Surrogate-model predictions

cubic ScS(100) deposited on emplectite BiCuS2(001) | ML-r2SCAN+rVV10 (remark: this method failed a lab check: work of separation) | W_sep: 1.11 J/m2
cubic NdB6(111) deposited on rhombohedral La4Ti3O12(0001) | ML-r2SCAN+rVV10 (remark: this method failed a lab check: work of separation) | W_sep: 1.48 J/m2